Predictions of a model fitted to DFT for possibly hypothetical materials (not simulated directly).

- UO3 (Pm): ML-DFT-r2SCAN elastic constant (C12) 64 GPa
- Hf2O (Pnnm): ML-DFT-r2SCAN colour CIELAB (L*) 71.9